Predictions of a model fitted to DFT.

crystal; symmetry; theory; conduction band spin splitting parameter αc [eV Å]
CaYAgTe3; Cmcm; ML-r²SCAN+SOC; 0.0000